CuRhO₂ (R3̄m), interstitial calcium atom, Δμ at the growth limit of lowest defect ΔH_f by ML-r2SCAN with HSE06 band edges (remark: further charges may be stable) -> defect formation energy E^f for a mid-gap Fermi level 5.15 eV
Ca₃Zn₂O₅ (R3̄m), arsenic atom occupying an oxygen lattice site, Δμ at the growth limit of lowest defect ΔH_f by ML-r2SCAN with HSE06 band edges (remark: further charges may be stable) -> defect formation energy E^f for a mid-gap Fermi level 3.84 eV
K2UPu2Se6 (C2/m), K on Pu's site, in the growth that favours it most by ML-r2SCAN+rVV10 with HSE06 band edges (remark: further charges may be stable) -> defect formation energy E^f for a mid-gap Fermi level 0.74 eV
BeAs2 (C2/c), Pb on As's site, in the growth that favours it most by ML-r2SCAN with HSE06 band edges (remark: further charges may be stable) -> defect formation energy E^f for a mid-gap Fermi level 1.42 eV
ZnCN₂ (R3m), zinc vacancy, Δμ at the growth limit of lowest defect ΔH_f by ML-r2SCAN with HSE06 band edges (remark: further charges may be stable) -> defect formation energy E^f for a mid-gap Fermi level 2.53 eV
Cu₂PoO₃ (Cc), scandium atom occupying a polonium lattice site by an ML model of the study of a defect (r2SCAN, against HSE06's band edges) (remark: further charges may be stable) -> E_form (mid-gap Fermi level, growth conditions favoring the defect) 1.87 eV
Ra₂SrTeO₆ (Fm3̄m), oxygen vacancy, Δμ at the growth limit of lowest defect ΔH_f by ML-r2SCAN with HSE06 band edges (remark: further charges may be stable) -> defect formation energy E^f for a mid-gap Fermi level 1.50 eV
KY3F10 (Fm-3m), Zr on Y's site, in the growth that favours it most by ML-r2SCAN with HSE06 band edges (remark: further charges may be stable) -> defect formation energy E^f for a mid-gap Fermi level -1.98 eV
Mg8B5N10Cl (Imma), Pd on B's site, in the growth that favours it most by ML-r2SCAN with HSE06 band edges (remark: further charges may be stable) -> defect formation energy E^f for a mid-gap Fermi level 4.31 eV
Pr5Si2O8(SeO3)3F (P-1), Zr on Pr's site, in the growth that favours it most by ML-r2SCAN with HSE06 band edges (remark: further charges may be stable) -> defect formation energy E^f for a mid-gap Fermi level 1.70 eV
YMgAlSe₄ (Imma), chromium atom occupying an yttrium lattice site, Δμ at the growth limit of lowest defect ΔH_f by ML-r2SCAN+rVV10 with HSE06 band edges (remark: further charges may be stable) -> defect formation energy E^f for a mid-gap Fermi level 0.37 eV
K2PbTe2 (Cmc21), Ba on K's site, in the growth that favours it most by ML-r2SCAN+rVV10 with HSE06 band edges (remark: further charges may be stable) -> defect formation energy E^f for a mid-gap Fermi level 0.13 eV
Al₂MoO₆ (P4₂/mnm), tin atom occupying a molybdenum lattice site, Δμ at the growth limit of lowest defect ΔH_f by ML-r2SCAN with HSE06 band edges (remark: further charges may be stable) -> defect formation energy E^f for a mid-gap Fermi level 3.46 eV
Ba3Al3Sb5 (R-3c), C on Sb's site, in the growth that favours it most by ML-r2SCAN+rVV10 with HSE06 band edges (remark: further charges may be stable) -> defect formation energy E^f for a mid-gap Fermi level 2.19 eV
Sr₂In₂O₅ (C2/m), chromium atom occupying an indium lattice site, Δμ at the growth limit of lowest defect ΔH_f by ML-r2SCAN with HSE06 band edges (remark: further charges may be stable) -> defect formation energy E^f for a mid-gap Fermi level 0.26 eV
Be₂Ge₂SbP₃ (C2), aluminum atom occupying a germanium lattice site, Δμ at the growth limit of lowest defect ΔH_f by ML-r2SCAN with HSE06 band edges (remark: further charges may be stable) -> defect formation energy E^f for a mid-gap Fermi level 0.27 eV